Machine-learning estimates, not calculations

Calculations on Be on Hf's site next to Na on Si's site in HfSiO4 in I41/amd with ML-estimated HSE06 hybrid DFT (remark: shallow levels aren't counted) yield a (0/+1) CTL above the VBM of 1.16 eV.

With ML-HSE06 hybrid DFT, we obtain for the W-Na pair (W(Hf)–Na(i)) in monoclinic HfO2 (remark: shallow levels aren't counted) a (+1/+2) CTL above the VBM of 3.27 eV.

With estimated HSE06 hybrid DFT, we obtain for the W-Cr pair (W(Al)–Cr(i)) in rhombohedral perovskite LaAlO3 (remark: shallow levels aren't counted) a (−2/−1) CTL above the VBM of 5.21 eV.

With ML-estimated HSE06 hybrid DFT, we obtain for the Na-Ti pair (Na(B)–Ti(B)) in cubic BAs (remark: shallow levels aren't counted) a (−1/0) CTL above the VBM of 0.69 eV.

With ML-HSE06 hybrid DFT, we obtain for the P-Fe pair (P(Si)–Fe(i)) in Si (remark: shallow levels aren't counted) a (0/+1) CTL above the VBM of 1.12 eV.

Calculations on the Hf-S pair (Hf(Sc)–S(O)) in bixbyite Sc2O3 with ML-predicted HSE06 hybrid DFT (remark: shallow levels aren't counted) yield a (0/+1) CTL above the VBM of 4.95 eV.

Calculations on the complex formed by a Re substitutional on Sn and a W substitutional on Sn in rutile SnO2 in #136 with estimated HSE06 hybrid DFT (remark: shallow levels aren't counted) yield a (+3/+4) CTL above the VBM of 1.31 eV.

Calculations on the Ga-Nb pair (Ga(Mg)–Nb(Mg)) in magnesium oxide (MgO) with ML-predicted HSE06 hybrid DFT (remark: shallow levels aren't counted) yield a (+2/+3) CTL above the VBM of 3.3 eV.

Calculations on the N-F pair (N(O)–F(i)) in copper oxide (Cu2O) in Pn-3m with ML-estimated HSE06 hybrid DFT (remark: shallow levels aren't counted) yield a (0/+1) CTL above the VBM of 0.13 eV.

With ML-estimated HSE06 hybrid DFT, we obtain for the Ba-Ti pair (Ba(Zr)–Ti(Zr)) in monoclinic ZrO2 in P21/c (remark: shallow levels aren't counted) a (−3/−2) CTL above the VBM of 4.38 eV.

With surrogate HSE06 hybrid DFT, we obtain for the Cd-vacancy pair (Cd(In)–V(Ga)) in indium gallium zinc oxide (InGaZnO4) in P2/m (ordered alloy) (remark: shallow levels aren't counted) a (−4/−3) CTL above the VBM of 2.16 eV.

With ML-predicted HSE06 hybrid DFT, we obtain for the In-Nb pair (In(Al)–Nb(Al)) in aluminum nitride (AlN) (remark: shallow levels aren't counted) a (−2/−1) CTL above the VBM of 5.53 eV.

With ML-estimated HSE06 hybrid DFT, we obtain for C on O's site next to Cu on Zn's site in wurtzite ZnO in P63mc (remark: shallow levels aren't counted) a (+3/+4) CTL above the VBM of 0.36 eV.

With ML-HSE06 hybrid DFT, we obtain for the P-Cr pair (P(O)–Cr(i)) in monoclinic Ga2O3 (remark: shallow levels aren't counted) a (+5/+7) CTL above the VBM of 0.87 eV.

With estimated HSE06 hybrid DFT, we obtain for the Sb-W pair (Sb(In)–W(In)) in indium phosphide (InP) (remark: shallow levels aren't counted) a (+3/+4) CTL above the VBM of 0.02 eV.

Calculations on C on Be's site next to C on O's site in wurtzite BeO in P63mc with ML-HSE06 hybrid DFT (remark: shallow levels aren't counted) yield a (0/+1) CTL above the VBM of 3.26 eV.

Calculations on the Cl-Cr pair (Cl(Si)–Cr(i)) in 4H-SiC in P63mc with estimated HSE06 hybrid DFT (remark: shallow levels aren't counted) yield a (−1/0) CTL above the VBM of 2.27 eV.

With estimated HSE06 hybrid DFT, we obtain for Se on O's site next to interstitial Fe in α-quartz SiO2 in P3221 (remark: shallow levels aren't counted) a (−1/0) CTL above the VBM of 7.34 eV.

With ML-estimated HSE06 hybrid DFT, we obtain for the Be-vacancy pair (Be(Ce)–V(Ce)) in ceria (CeO2) in Fm-3m (remark: shallow levels aren't counted) a (−1/0) CTL above the VBM of 1.31 eV.

With ML-estimated HSE06 hybrid DFT, we obtain for Ag on Ge's site next to As on Si's site in zinc-blende SiGe in F-43m (an ordered alloy) (remark: shallow levels aren't counted) a (−1/0) CTL above the VBM of 0.59 eV.

With ML-HSE06 hybrid DFT, we obtain for the S-O pair (S(N)–O(i)) in gallium nitride (GaN) (remark: shallow levels aren't counted) a (−1/+1) CTL above the VBM of 2 eV.

With estimated HSE06 hybrid DFT, we obtain for Mg on Ti's site next to W on Ti's site in anatase TiO2 in I41/amd (remark: shallow levels aren't counted) a (−1/0) CTL above the VBM of 3.42 eV.

Calculations on Br incorporated on the F sublattice next to vanadium at an interstitial site in cubic CaF2 with ML-estimated HSE06 hybrid DFT (remark: shallow levels aren't counted) yield a (0/+1) CTL above the VBM of 7.4 eV.

With ML-estimated HSE06 hybrid DFT, we obtain for the B-vacancy pair (B(Si)–V(Si)) in beta-Si3N4 (remark: shallow levels aren't counted) a (−5/−4) CTL above the VBM of 4.08 eV.

With ML-HSE06 hybrid DFT, we obtain for B on Al's site next to Cl on O's site in α-Al2O3 in R-3c (remark: shallow levels aren't counted) a (+1/+2) CTL above the VBM of 0.41 eV.

Calculations on Sn on Y's site next to a vacancy of O in cubic Y2O3 in Ia-3 with ML-predicted HSE06 hybrid DFT (remark: shallow levels aren't counted) yield a (0/+1) CTL above the VBM of 3.94 eV.

With surrogate HSE06 hybrid DFT, we obtain for the C-F pair (C(As)–F(As)) in gallium arsenide (GaAs) (remark: shallow levels aren't counted) a (0/+1) CTL above the VBM of 0.96 eV.

Calculations on Sb incorporated on the Ge sublattice next to vanadium at an interstitial site in rutile GeO2 with ML-predicted HSE06 hybrid DFT (remark: shallow levels aren't counted) yield a (0/+1) CTL above the VBM of 3.6 eV.

With ML-predicted HSE06 hybrid DFT, we obtain for the Cd-I pair (Cd(Hf)–I(O)) in hafnium zirconium oxide (HfZrO4) in Pc (ordered alloy) (remark: shallow levels aren't counted) a (−1/+1) CTL above the VBM of 1.58 eV.

With ML-HSE06 hybrid DFT, we obtain for the Cd-Se pair (Cd(La)–Se(O)) in hexagonal La2O3 in P-3m1 (remark: shallow levels aren't counted) a (+5/+7) CTL above the VBM of 0.29 eV.

With ML-estimated HSE06 hybrid DFT, we obtain for Zr on Zn's site next to interstitial H in ZnTe in F-43m (remark: shallow levels aren't counted) a (−1/+1) CTL above the VBM of 1.72 eV.

With estimated HSE06 hybrid DFT, we obtain for the C-Se pair (C(Ge)–Se(Ge)) in Ge (remark: shallow levels aren't counted) a (+1/+2) CTL above the VBM of 0.3 eV.